Read every value below as a machine-learned estimate of what the stated method would give, not as a calculation or measurement. Some random noise has been added.

For reference, the surrogate HSE06 complex binding energy (sum of the two neutral formation energies minus that of the neutral pair) for Sb on the O sublattice immediately neighbouring a single Cr interstitial in θ-Al2O3 is 4.6 eV.
Question: For Co at a site normally held by B next to the Fe_i defect in zinc-blende BAs, what is the neutral-state binding energy in surrogate HSE06? Answer: about 1.4 eV.
Q: What is the surrogate HSE06 defect-pair binding energy for Cl at a site normally held by O with a single Nb interstitial as its nearest neighbour in SrTiO3 (I4/mcm) (remark: all defects neutral)? A: about -0.09 eV.
Surrogate HSE06 binding energy (cost of moving the two defects far apart, all species neutral) for a pair of adjacent defects in crystalline InGaZnO4, with Ga and Zn ordered in rows comprising substitutional Al on the In site and a vacancy left by a missing O atom: 0.05 eV.
Here the pairwise binding energy for substitutional As on the Ce site as a nearest neighbour of the Sc_i defect in fluorite CeO2 (remark: all defects neutral) is given by surrogate HSE06 as 2.7 eV.
The surrogate HSE06 number for the pair binding energy of a defect pair in ZnSe with Si on the Se sublattice next to one Mn atom in an interstitial position (remark: all defects neutral) is 3.5 eV.
The table lists the surrogate HSE06 binding energy for a single Ta interstitial as a nearest neighbour of the S interstitial in monoclinic ZrO2 (remark: all defects neutral) as about 3.82 eV.
For reference, the surrogate HSE06 neutral-pair binding energy for Ti occupying one Y site adjacent to interstitial Cu in bixbyite Y2O3 is about 0.9 eV.
Within surrogate HSE06, the pairing energy (isolated neutral defects minus neutral pair, positive if bound) for P on the La sublattice and Pd occupying one La site on neighbouring sites in rhombohedral LaAlO3 comes to 1.06 eV.
The surrogate HSE06 pair binding energy (energy of the isolated neutral defects minus that of the neutral pair) for the nearest-neighbour pair of the Sr vacancy and the Y_Ti substitutional defect in tetragonal SrTiO3 is -0.7 eV.
Here the neutral-pair binding energy for F at an interstitial site next to Cl occupying one Sb site in GaSb (F-43m) is given by surrogate HSE06 as about 2.1 eV.
As for S at a site normally held by O adjacent to one C atom in place of a host O atom in anatase TiO2, the binding energy (cost of moving the two defects far apart, all species neutral) with surrogate HSE06 comes out at 1.40 eV.
For a defect pair in SnO with the Ru_i defect next to Co on the Sn sublattice, we find the surrogate HSE06 binding energy (neutral pair relative to its separate neutral parts, positive if bound) to be 1.0 eV.
